Surrogate-model predictions

| formula | space group | case | method | remark | result |
|---|---|---|---|---|---|
| β-Ga2O3 | C2/m | N replacing an O atom beside substitutional C on the O sublattice | ML-predicted HSE06 | shallow levels aren't counted | energy of the +3/+1 transition below the conduction band bottom 1.55 eV |
| hexagonal La2O3 | P-3m1 | Re on La's site next to interstitial N | estimated HSE06 | shallow levels aren't counted | -2/-3 transition level relative to the CBM (downward) 0.54 eV |
| zinc-blende ZnSe | - | nearest-neighbor pair of lithium substituting for zinc and substitutional hafnium on the zinc sublattice | surrogate HSE06 | shallow levels aren't counted | charge transition level (+1/0) below the conduction band minimum 0.1 eV |
| monoclinic HfO2 | - | nearest-neighbor pair of I replacing an O atom and C substituting for O | ML-predicted HSE06 | shallow levels aren't counted | distance of the +1/-1 level below the conduction band 2.4 eV |
| 4H-SiC | - | nearest-neighbour configuration of Cu at an interstitial site and Ti substituting for Si | ML-estimated HSE06 | shallow levels aren't counted | distance of the +1/0 level below the conduction band 0.74 eV |
| 2H-WSe2 | P63/mmc | Cl_Se-Ti_W pair | surrogate HSE06 | shallow levels aren't counted | charge transition level (0/-1) below the conduction band minimum 1.2 eV |
| antiferrodistortive SrTiO3 | - | La substitutional on Sr next to vanadium in an interstitial position | surrogate HSE06 hybrid DFT | shallow levels aren't counted | transition level below conduction band (+3/+2) 0.78 eV |
| C | Fd-3m | complex of one Ni atom in an interstitial position and a single F interstitial at nearest-neighbour separation | ML-HSE06 | shallow levels aren't counted | CBM-referenced depth of ε(0/-1) 1.96 eV |
| α-Al2O3 | - | nearest-neighbor pair of interstitial lithium and titanium replacing an aluminum atom | ML-estimated HSE06 | shallow levels aren't counted | transition level below conduction band (+1/0) 2.7 eV |
| MgO | Fm-3m | nearest-neighbour pair of a single Sc atom replacing Mg and Cu at an interstitial site | ML-HSE06 | shallow levels aren't counted | transition level below conduction band (+3/+2) 4.62 eV |
| monoclinic ZrO2 | P21/c | complex of a S atom occupying an O site and a Cl atom at an interstitial site | ML-HSE06 | shallow levels aren't counted | depth of the +5/+3 level below the CBM 4 eV |
| B4 ZnO | - | rhenium at a zinc site beside calcium on the zinc site | estimated HSE06 | shallow levels aren't counted | depth of the +2/+1 level below the CBM 0.57 eV |
| Si2N2O | Cmc21 | single Na interstitial and the Ni_i defect on neighbouring sites | ML-predicted HSE06 | shallow levels aren't counted | +2/+1 transition level relative to the CBM (downward) 5.06 eV |
| bulk 2H-MoS2 | - | C_S-Si_Mo complex | estimated HSE06 | shallow levels aren't counted | E_C − ε(-1/-2) 0.49 eV |
| bixbyite Sc2O3 | - | 1NN complex of one Be atom in place of a host Sc atom with Ga on the O sublattice | ML-predicted HSE06 | shallow levels aren't counted | ε(+4/+2) measured down from the conduction band edge 3.56 eV |
| CuAu-I ordered InGaAs2 | - | complex of the Ag_In substitutional defect and one Al atom in place of a host Ga atom at nearest-neighbour separation, an ordered alloy | ML-estimated HSE06 | shallow levels aren't counted | transition level below conduction band (-1/-2) 0.2 eV |
| fluorite CaF2 | - | Y on Ca's site next to interstitial N | surrogate HSE06 | shallow levels aren't counted | transition level below conduction band (+3/+2) 7.6 eV |
| wurtzite GaN | - | first-neighbour pair formed by the V_Ga defect and Y at a site normally held by Ga | ML-estimated HSE06 | shallow levels aren't counted | energy of the +1/0 transition below the conduction band bottom 2.58 eV |
| c-Si | - | single H interstitial paired with a single Mn interstitial at nearest-neighbour distance | ML-HSE06 | shallow levels aren't counted | depth of the +1/0 level below the CBM 0.47 eV |